compound, symmetry, system, functional, remark, result
Nb2Se9, P-1, N on Se's site, ML-DD-RSH-CAM, further charges may be stable, acceptor ionization energy (0/−1) 1.13 eV
iridium, "Fm-3m, no. 225", isolated Si solute atom, ML-r²SCAN, -, impurity solution energy relative to its pure element -0.43 eV